ML estimates for known or invented materials (not first-principles results).

Zr4In4NiPd4PtAu2 [Imm2]; ML-r²SCAN; longitudinal sound velocity 4.5 km s⁻¹